Estimates only: a machine-learned model predicted what each named method would give, and no value below is a calculation or measurement. Some random noise has been added.

With ML-HSE06, the full dissociation energy (cost of separating the cluster into a vacancy and individual dopants, all neutral) for the vacancy-dopant cluster PCV in silicon is 2.2 eV.
Going by ML-HSE06, the pair binding energy for a pair of adjacent defects in SiGe comprising Ag at a site normally held by Ge and the Ni_i defect (remark: all defects neutral) should be 1.4 eV.
If ML-HSE06 is used for SiGe, ordered as zinc blende (the real alloy is random) with a single Ga atom replacing Ge sitting right next to an extra vanadium atom between lattice sites, the resulting defect-pair binding energy (all species neutral, positive for attraction) is 1.6 eV.
In this work, the binding energy (drop in energy from two distant neutral defects to one neutral pair) for a pair of adjacent defects in SiGe, ordered as zinc blende (the real alloy is random) comprising one Be atom in place of a host Si atom and interstitial F at the ML-HSE06 level is 1.00 eV.
With the ML-HSE06 functional, the neutral binding energy (referenced to the two isolated neutral defects, positive if pairing is favoured) for the Pd_i defect adjacent to Br on the Si sublattice in Si (Fd-3m) works out to about 1.83 eV.
For the total vacancy-dopant binding energy for the BiAl2V complex in Ge (remark: all defects neutral), the ML-HSE06 value is 2.6 eV.
Within the ML-HSE06 approximation, the pair binding strength (energy by which the neutral pair lies below its separate neutral constituents) for the vanadium interstitial in the first coordination shell of the F_Si substitutional defect in SiGe takes the value 2.4 eV.
According to ML-HSE06, the binding energy for the 1NN complex of the Hf-on-Ge substitution with a single As atom replacing Si in SiGe (remark: all defects neutral) equals 1.8 eV.
Based on ML-HSE06, the defect-defect binding energy for SiGe with one Ba atom in place of a host Si atom sitting right next to substitutional P on the Ge site (remark: all defects neutral) is estimated at 2.1 eV.
Here the trap binding energy (last interstitial only, all species neutral, positive if trapped) for Ge containing a single vanadium interstitial attached to a vacant site bordered by two Se in substitutional positions is given by ML-HSE06 as about 2.6 eV.
The ML-HSE06 number for the binding energy (drop in energy from two distant neutral defects to one neutral pair) of the Y_Si substitutional defect and the W-on-Si substitution in adjacent positions in the Si lattice is 2.6 eV.
The ML-HSE06 value of the sequential binding energy (energy with which the preformed neutral cluster holds one further neutral interstitial) for an extra Ru atom between lattice sites attached to the vacancy-centred Be2V cluster in silicon is 3.0 eV.
In the ML-HSE06 description of Ge (Fd-3m) with the Co interstitial sitting right next to an extra O atom between lattice sites (remark: all defects neutral), the defect-pair binding energy is 0.7 eV.
